Properties predicted by machine learning for known or invented materials

ML-r2SCAN gives monoclinic SnV4Se8 [C2/m] a predicted E_gap of 0.0 eV.
ML-r2SCAN gives La2TeAl4Ga3 [P-4m2] a predicted E_gap of 0.0 eV.